Surrogate-model predictions

| Compound | Method | Remark | Result |
|---|---|---|---|
| Fm-3m CaO(100) covered by Pnma Ir3Si4(100) | ML-estimated r²SCAN+rVV10 | this method failed a lab check: work of separation | work per unit area to separate the interface into two free surfaces 1.1 J m-2 |
| C2/m TaSb2(20-1) covered by I4/mcm Hf2Si(211) | ML-estimated r²SCAN+rVV10 | - | work per unit area to separate the interface into two free surfaces 2.3 J m-2 |
| I4/mmm Ba2ZrS4(001) covered by Pna21 CdP2(010) | ML-estimated r²SCAN+rVV10 | - | work per unit area to separate the interface into two free surfaces 0.7 J m-2 |
| Im-3m Mo(100) on Pnma NiSi(011) | ML-estimated r²SCAN+rVV10 | - | work per unit area to separate the interface into two free surfaces 4.4 J m-2 |
| P63mc AlN(10-10) covered by Fm-3m Au(100) | ML-estimated r²SCAN+rVV10 | this method failed a lab check: work of separation | work per unit area to separate the interface into two free surfaces 1.9 J m-2 |
| P63/mmc Ti2InN(10-10) on Fm-3m Pt(100) | ML-estimated r²SCAN+rVV10 | - | work per unit area to separate the interface into two free surfaces 3.4 J m-2 |
| Pb(111) on a rock salt-structured VN(110) substrate | ML-estimated r²SCAN+rVV10 | this method has passed no lab check, and failed one on pairs that react | reversible work per unit area to separate the interface into two free surfaces 1.5 J m-2 |
| C2/m CoGe(100) covered by I-42m V3S(101) | ML-estimated r²SCAN+rVV10 | - | work per unit area to separate the interface into two free surfaces 3.3 J m-2 |
| P63/mmc Ti2GaN(0001) on Pm-3m YPd3(110) | ML-estimated r²SCAN+rVV10 | - | work per unit area to separate the interface into two free surfaces 4.5 J m-2 |
| P21/c ZrO2(110) on P-421m BaS3(100) | ML-estimated r²SCAN+rVV10 | - | work per unit area to separate the interface into two free surfaces 0.6 J m-2 |
| Pnma BaI2(101) covered by Fm-3m Au(110) | ML-estimated r²SCAN+rVV10 | this method failed a lab check: work of separation | work per unit area to separate the interface into two free surfaces 0.7 J m-2 |
| Fd-3m ZnAl2S4(111) covered by P63mc CuI(10-10) | ML-estimated r²SCAN+rVV10 | - | work per unit area to separate the interface into two free surfaces 0.7 J m-2 |
| Fm-3m Rb2Se(111) covered by R-3m As(0001) | ML-estimated r²SCAN+rVV10 | this method failed a lab check: work of separation | work per unit area to separate the interface into two free surfaces 0.2 J m-2 |
| P4/mmm TaRu(111) covered by Cmcm Pd3S(001) | ML-estimated r²SCAN+rVV10 | - | work per unit area to separate the interface into two free surfaces 4.3 J m-2 |
| I4/mmm TiGa3(112) on I4/mmm In(110) | ML-estimated r²SCAN+rVV10 | - | work per unit area to separate the interface into two free surfaces 1.5 J m-2 |
| R-3 Mo3Te4(10-11) on Pm-3m TbHg(110) | ML-estimated r²SCAN+rVV10 | - | work per unit area to separate the interface into two free surfaces 1.7 J m-2 |
| Fm-3m AcH2(110) covered by P4/mmm CoPt(001) | ML-estimated r²SCAN+rVV10 | - | work per unit area to separate the interface into two free surfaces 1.9 J m-2 |
| I-42m Zr3GeO8(001) covered by I4/m Nb4N5(001) | ML-estimated r²SCAN+rVV10 | this method failed a lab check: work of separation | work per unit area to separate the interface into two free surfaces 1.8 J m-2 |
| P63/mmc Ti2GaN(0001) on R-3 ZnTiO3(0001) | ML-estimated r²SCAN+rVV10 | this method failed a lab check: work of separation | work per unit area to separate the interface into two free surfaces 3 J m-2 |
| Pa-3 SrN2O6(110) covered by R-3m KPrO2(10-14) | ML-estimated r²SCAN+rVV10 | - | work per unit area to separate the interface into two free surfaces 0.7 J m-2 |
| Pm-3m LaMg(110) covered by Pm-3m Fe4N(100) | ML-estimated r²SCAN+rVV10 | - | work per unit area to separate the interface into two free surfaces 2.5 J m-2 |
| I-42d MgGeP2(001) on P4/nmm BaZrN2(001) | ML-estimated r²SCAN+rVV10 | - | work per unit area to separate the interface into two free surfaces 1.6 J m-2 |
| Au(111) on a ZrO2(210) (polar orthorhombic hafnia type) substrate | ML-estimated r²SCAN+rVV10 | this method failed a lab check: a work of adhesion's change between two substrates | reversible work per unit area to separate the interface into two free surfaces 0.9 J m-2 |
| Cmc21 Ca3Ti2O7(100) covered by Pm-3m PbTiO3(100) | ML-estimated r²SCAN+rVV10 | - | work per unit area to separate the interface into two free surfaces 2.8 J m-2 |